Calculated results with some random noise added

Compound; System; Method; Result
zinc-blende GaAs; nearest-neighbour pair of one Si atom in place of a host As atom and the Si_As substitutional defect; approximate HSE06; 0/-1 thermodynamic level below the CBM 0.92 eV
β-Ga2O3; Fe occupying one Ga site and Li at an interstitial site on neighbouring sites; approximate HSE06; energy gain upon Fe_Ga(-1) + Li_i(+1) → Fe_Ga–Li_i(0) 0.62 eV